AlAs/In0.6875Al0.3125As on InP(001) was studied in ML-HSE06 + SOC (remark: this method failed a lab check), where its conduction band step from the first layer to the second layer equals -0.35 eV.
Ga/Si site exchange in Sr3Ga3NbSi2O14 (space group P321) (charge: 0) was studied in ML-r²SCAN, where its formation energy of a close antisite pair equals 0.98 eV.